Properties predicted by machine learning for known or invented materials (not calculations).

When Co<sub>9</sub>Ni<sub>2</sub>Ir<sub>4</sub>Rh<sub>9</sub> in P4/mmm is calculated with ML-r²SCAN, the magnetic moment is 1.103 μB/atom.

When Tm<sub>2</sub>ZrNi<sub>2</sub> in Pnnm is calculated with ML-r²SCAN, the cohesive energy is 5.05 eV/atom.